Estimated by a model fitted to DFT

ML-estimated HSE06 run on HfO2 [Pca2_1], scandium replacing hafnium complexed with silver replacing hafnium finished: binding energy (positive if they attract) (between neutral defects) = 0.76 eV
ML-r2SCAN run on 4H-SiC, Cr_i migration, q = +3 finished: migration barrier = 3.12 eV
surrogate HSE06 run on ZrO2 [P42/nmc], Cl migration by the vacancy mechanism, tetragonal, on O's site, paired with a vacancy of O, charge +3 finished: migration barrier = 1.39 eV
estimated HSE06 run on theta-Al2O3 [C2/m], Si on Al's site next to interstitial Li finished: binding energy (positive if they attract) (Fermi level at the valence band's top) = -0.48 eV